Machine-learning estimates, not calculations

Formula  Method  Remark  Result
I41/amd Mo2N(101) on Pm-3m Ni3Ge(111)  ML-r2SCAN+rVV10  -  ideal work of separation (W_sep) 4.35 J/m²
Fm-3m Al(100) on Pmc21 InGaN2(010) [wurtzite (10-10)]  ML-r2SCAN+rVV10  this method failed a lab check: work of separation  ideal work of separation (W_sep) 2.28 J/m²
Li₂O (111) (Fm-3m)/LaNbO₄ (010) (C2/c) interface  ML-r2SCAN+rVV10  -  ideal work of separation (W_sep) 0.53 J/m²
Pm-3m NbIr3(111) on P6/mmm ScB2(10-11)  ML-r2SCAN+rVV10  -  ideal work of separation (W_sep) 3.99 J/m²
Pnma NiSi(001) on Pnna GeAsSe(001)  ML-r2SCAN+rVV10  this method failed a lab check: work of separation  ideal work of separation (W_sep) 0.86 J/m²
Ti₂InN (0001) (P6₃/mmc)/AlF₃ (0001) (R-3c) interface  ML-r2SCAN+rVV10  this method failed a lab check: work of separation  ideal work of separation (W_sep) 1.92 J/m²
Ni₃N (10-11) (P6₃22)/YCu₅ (11-21) (P6/mmm) interface  ML-r2SCAN+rVV10  -  ideal work of separation (W_sep) 3.65 J/m²
Zr₉S₂ (001) (I4₁/amd)/NbO (100) (Pm-3m) interface  ML-r2SCAN+rVV10  -  ideal work of separation (W_sep) 3.65 J/m²
P63/mcm Hf5Si3(10-10) on Pnma Ir2Si(010)  ML-r2SCAN+rVV10  -  ideal work of separation (W_sep) 5.28 J/m²
R-3m PtTe(0001) on I4/mmm Pr2O2Te(101)  ML-r2SCAN+rVV10  this method failed a lab check: work of separation  ideal work of separation (W_sep) 0.59 J/m²
Fe (110) (Im-3m)/GeO₂ (01-11) (P3₁21) interface  ML-r2SCAN+rVV10  this method failed a lab check: work of separation  ideal work of separation (W_sep) 2.32 J/m²
KHoS₂ (10-14) (R-3m)/ZnF₂ (101) (P4₂/mnm) interface  ML-r2SCAN+rVV10  -  ideal work of separation (W_sep) 0.75 J/m²
Al (001)/MgGa₂O₄ (001)  ML-r2SCAN+rVV10  this method failed a lab check: a work of adhesion's change between two substrates  separation work 0.68 J/m²
Fm-3m Ir(111) on P4/mbm YB4(100)  ML-r2SCAN+rVV10  -  ideal work of separation (W_sep) 3.52 J/m²
Fm-3m PbS(100) on Fm-3m SnTe(100)  ML-r2SCAN+rVV10  -  ideal work of separation (W_sep) 0.38 J/m²
Ta (110) (Im-3m)/Pt₃Ge (211) (I4/mcm) interface  ML-r2SCAN+rVV10  -  ideal work of separation (W_sep) 5.11 J/m²